ML estimates for real and hypothetical materials (not simulated directly).

[ML-r2SCAN+rVV10] C2H4O2SeS (Pc, No. 7): average electron effective mass = 2.2 m0
[ML-r2SCAN] Sc-Ir-Rh-Sn compound Sc3IrRh3Sn2 (P-62m, No. 189), (10-10) facet: work function Φ = 4.0 eV
[ML-r2SCAN] Ho-Fe-Zn compound Ho2Fe3Zn (R-3m, No. 166), (10-11) facet: work function Φ = 2.9 eV
[ML-r2SCAN+rVV10] amorphous C-H-Si-N (25 at.% H, 11 at.% Si and 9 at.% N, balance C, ρ = 1.848 g/cm³) (remark: a learned potential made the glass): Young's modulus of elasticity = 104 GPa
[ML-r2SCAN+U] Yb2Co3O8 (ytterbium cobalt oxide) (C2, No. 5), neutral O monovacancy, O-rich regime: energy of formation = 2.2 eV
[ML-r2SCAN with HSE06's shift] amorphous Ge0.16Se0.56S0.28 (remark: a learned potential made the glass; this method failed a lab check): estimated Tauc optical gap = 1.9 eV
[ML-r2SCAN] Sr7Si (strontium silicide) (Fm-3m, No. 225): bulk resistivity at room temperature = 40 micro-ohm cm
[ML-r2SCAN] K4Sb2O5 (Pnna), (101) surface: ionization potential = 3.8 eV